Estimated by a model fitted to DFT

diamond-cubic Ge, C_Ge–Te_Ge complex by ML-predicted HSE (remark: shallow levels aren't counted) → E(2+/+) - E_VBM 0.37 eV
CuAu-type In₀.₅Ga₀.₅As, Fe_In–W_Ga complex, ordered alloy structure by ML-HSE (remark: shallow levels aren't counted) → E(+/0) - E_VBM 0.4 eV
zinc-blende InP, C_P–Oᵢ complex by estimated HSE (remark: shallow levels aren't counted) → E(2+/-) - E_VBM 0.1 eV
wurtzite ZnO in P63mc, In on Zn's site next to interstitial Fe by ML-HSE (remark: shallow levels aren't counted) → E(3+/2+) - E_VBM 0.73 eV
4H-SiC, Se_Si–Si_C complex by estimated HSE (remark: shallow levels aren't counted) → E(+/0) - E_VBM 2.08 eV
hexagonal GeO₂, Ag_Ge–V_O complex by ML-HSE (remark: shallow levels aren't counted) → E(+/0) - E_VBM 2.13 eV
2H-WSe2 in P63/mmc, interstitial Co next to interstitial Cr by ML-predicted HSE (remark: shallow levels aren't counted) → E(2+/+) - E_VBM 0.69 eV
zinc-blende CdTe in #216, Br_Te–Beᵢ complex by ML-HSE (remark: shallow levels aren't counted) → E(3+/+) - E_VBM 0.99 eV
α-Al₂O₃, F_O–Li_Al complex by estimated HSE (remark: shallow levels aren't counted) → E(+/0) - E_VBM 0.88 eV
monoclinic HfO2 in P21/c, vacancy of O next to interstitial Li by ML-estimated HSE (remark: shallow levels aren't counted) → E(0/-) - E_VBM 5.16 eV
bixbyite In2O3 in Ia-3, Al on In's site next to interstitial Fe by ML-predicted HSE (remark: shallow levels aren't counted) → E(3+/2+) - E_VBM 0.93 eV
hexagonal La2O3 in P-3m1, S on O's site next to W on La's site by estimated HSE (remark: shallow levels aren't counted) → E(2+/+) - E_VBM 2.92 eV
sinoite (Si₂N₂O), Ga_Si–Sc_Si complex by surrogate HSE (remark: shallow levels aren't counted) → E(0/-) - E_VBM 0.95 eV
zinc-blende GaSb in F-43m, As on Sb's site next to interstitial Be by ML-estimated HSE (remark: shallow levels aren't counted) → E(2+/0) - E_VBM 0.28 eV
wurtzite BeO in P63mc, B on Be's site next to interstitial Fe by ML-predicted HSE (remark: shallow levels aren't counted) → E(2-/3-) - E_VBM 8 eV
2H-AlN, Nb_Al–Feᵢ complex by ML-estimated HSE (remark: shallow levels aren't counted) → E(2+/+) - E_VBM 2.82 eV
wurtzite GaN, Sc_Ga–Nᵢ complex by ML-HSE (remark: shallow levels aren't counted) → E(+/0) - E_VBM 1.69 eV
c-Si, Cu_Si–Liᵢ complex by surrogate HSE (remark: shallow levels aren't counted) → E(+/0) - E_VBM 0.11 eV
cubic CeO2, complex formed by cerium-site copper and cerium-site yttrium by estimated HSE (remark: shallow levels aren't counted) → E(0/-) - E_VBM 0.99 eV
zinc-blende SiGe in F-43m, interstitial Co next to interstitial N, an ordered alloy by ML-estimated HSE (remark: shallow levels aren't counted) → E(+/0) - E_VBM 0.06 eV
β-Ga₂O₃ in #12, Beᵢ–Liᵢ complex by ML-predicted HSE (remark: shallow levels aren't counted) → E(3+/+) - E_VBM 3.64 eV
m-ZrO₂, K_Zr–Clᵢ complex by surrogate HSE (remark: shallow levels aren't counted) → E(2-/3-) - E_VBM 3.05 eV
C in Fd-3m, Ge on C's site next to interstitial Fe by ML-estimated HSE (remark: shallow levels aren't counted) → E(+/0) - E_VBM 3.48 eV
zinc-blende BN, K_B–S_N complex by ML-HSE (remark: shallow levels aren't counted) → E(2+/+) - E_VBM 0.02 eV